Rough figures, taken from calculations and perturbed at random.

If you need the ΔE (interface interstitial minus main interface site) for the Br interstitial at the interface between GaAs and the Ge(001) substrate (1.55×10¹⁴ cm⁻²) (remark: another sort of site lies lower), approximate HSE06 gives -0.07 eV.
This section concerns indium-site molybdenum adjacent to oxygen-site nitrogen in bixbyite In$_2$O$_3$ (remark: the host may rearrange around Mo_In–N_O(+4)), whose (4+/2+) thermodynamic transition level above the valence band edge in approximate HSE06 is 0.5 eV.
Entry for Br migration by the interstitial mechanism in HfZrO4 (Pc, ordered ferroelectric, charge +1): approximate r2SCAN diffusion barrier in the (0 1 0) plane (upper limit) = about 1.5 eV.
The approximate r2SCAN binding energy of the complex for (V$_{\mathrm{B}}$–H$_{\mathrm{i}}$)[2-] from V$_{\mathrm{B}}$[-] + H$_{\mathrm{i}}$[-] (positive means attraction) for a boron vacancy adjacent to the hydrogen interstitial in cubic BAs is about 2.5 eV.
Based on approximate r²SCAN (VASP, relaxed, force limit: 0.01, spin orbit: False), the electron barrier height shift for the indium dopant replacing silicon at site 1 of atomic plane 4 (coordinated by 4 Si) at the interface between silicon and amorphous Ti$_{0.33}$Si$_{0.67}$, sample 2 is estimated at 0.73 eV.
With exchange and correlation described by approximate HSE06, the (2+/+) thermodynamic transition level below the conduction band edge for scandium-site magnesium adjacent to oxygen-site nitrogen in cubic Sc$_2$O$_3$ (Ia-3, #206) is 3.5 eV.
When aluminum-site germanium adjacent to aluminum-site titanium in α-Al$_2$O$_3$ is treated with approximate HSE06, the metastable (0/-) thermodynamic transition level above the valence band edge is about 5.32 eV.
Applied to the S-on-N substitutional defect at the interface of AlN on (0001)-oriented GaN (2.85×10¹⁴ cm⁻²), approximate r2SCAN gives the segregation energy E$_{seg}$ from the GaN interior as about 0.04 eV.
The approximate HSE06 + spin-orbit coupling data give the E$_v$(first layer) - E$_v$(second layer) for the Zn$_{0.5625}$Cd$_{0.4375}$Se/MgSe heterojunction, pseudomorphic on CdS$_{0.75}$Se$_{0.25}$(001) as 0.67 eV.
What does approximate r²SCAN with HSE06 band edges give for the p-type Schottky barrier height of V$_3$Ni/amorphous SiO$_2$ (remark: a learned potential made the glass; doubtful)? about 5.2 eV.
Based on approximate r2SCAN, the strongest segregation energy for Zn in W at 750 K is estimated at about -1.3 eV.
Estimated E$_c$(top layer) - E$_c$(bottom layer) for a WSeS/SbI$_3$ van der Waals heterostructure (approximate r²SCAN+rVV10 with HSE06 band edges): about 0.25 eV.
For the binding energy of the complex for (S$_{\mathrm{O}}$–V$_{\mathrm{Hf}}$)[2-] from S$_{\mathrm{O}}$[0] + V$_{\mathrm{Hf}}$[2-] (positive means attraction) of oxygen-site sulfur adjacent to a hafnium vacancy in monoclinic HfO$_2$ (P2$_1$/c, #14) (remark: S_O–v_Hf can rearrange into a lower defect; the host may rearrange around v_Hf(-2)), approximate r2SCAN yields about 4.99 eV.
When R-3m Bi2Te2Se(0001) on P63/mmc MoTe2(0001) is treated with approximate r²SCAN+rVV10 with HSE06 band edges, the E$_c$(film) - E$_c$(substrate) is -0.79 eV.
Going by approximate r²SCAN+rVV10, the W$_{sep}$ for a cubic GaAs(110)/cubic La$_2$Hf$_2$O$_7$(110) junction should be about 1.3 J/m2.
